These calculated values have been blurred a little, so none is exact.

The short answer is that the approximate PBE0 (2-/-) defect level above the top of the valence band for the complex formed by a substitutional calcium impurity at the aluminum site and a substitutional magnesium impurity at the aluminum site in alpha-alumina (R-3c) is about 1.71 eV.
We consider the complex formed by a substitutional carbon impurity at the aluminum site and a substitutional carbon impurity at the oxygen site in alpha-alumina (R-3c) (remark: the host may rearrange around C_Al–C_O(+4); a level of C_Al–C_O may be missing), for which the approximate r2SCAN (3+/4+) defect level above the top of the valence band is about 0.78 eV.
Estimated (0/+) defect level above the top of the valence band for the complex formed by a substitutional vanadium impurity at the silicon site and the carbon vacancy in 4H-silicon carbide (P63mc) (approximate HSE06): about 1.41 eV.
Using approximate HSE06, we find that the (-/0) defect level above the top of the valence band for the complex formed by a substitutional magnesium impurity at the aluminum site and a substitutional magnesium impurity at the aluminum site in α-alumina (R-3c) is 0.75 eV.
[approximate HSE06] The (0/+) defect level above the top of the valence band for the complex formed by a substitutional phosphorus impurity at the silicon site and a substitutional scandium impurity at the silicon site in 4H-silicon carbide is about 0.0 eV.
The approximate HSE06 data give the (3-/-) defect level above the top of the valence band for the complex formed by a substitutional nitrogen impurity at the oxygen site and a substitutional strontium impurity at the hafnium site in monoclinic hafnium oxide (P21/c) as 2.6 eV.
With the approximate HSE06 functional, the (-/0) defect level above the top of the valence band for Ca on Ga's site in beta-Ga2O3 (C2/m) works out to about 0.9 eV.
Applied to the complex formed by a substitutional carbon impurity at the oxygen site and a copper interstitial in α-quartz silica (P3221) (remark: C_O–Cu_i(+3) may not be converged; the host may rearrange around C_O–Cu_i(+3)), approximate r2SCAN gives the (2+/3+) defect level above the top of the valence band as -0.4 eV.
For the (-/0) defect level above the top of the valence band of the complex formed by a substitutional boron impurity at the silicon site and a substitutional germanium impurity at the silicon site in 4H-silicon carbide, approximate r2SCAN yields about -0.44 eV.
For Ta on Mo's site next to a vacancy of S in 2H-MoS2 (P63/mmc), we find the approximate r2SCAN (2-/-) defect level above the top of the valence band to be 1.15 eV.
Within approximate PBE0, the (+/2+) defect level above the top of the valence band for the oxygen self-interstitial in bixbyite yttrium oxide comes to about 0.74 eV.
In the case of the complex formed by arsenic on a lattice site and sulfur on a lattice site in diamond (carbon) (remark: As_C–S_C(+1) has rearranged away from the named sites; the host may rearrange around As_C–S_C(+1); As_C–S_C(0) has rearranged away from the named sites; the host may rearrange around As_C–S_C(0)), the (0/+) defect level above the top of the valence band from approximate HSE06 is about 2.94 eV.
